Estimated by a model fitted to DFT

Task: estimate the surrogate r²SCAN+rVV10 result for a film of CsCl-type YbPd(110) on β-Ta2N(10-10).
Answer: work of separation 2.68 J m⁻²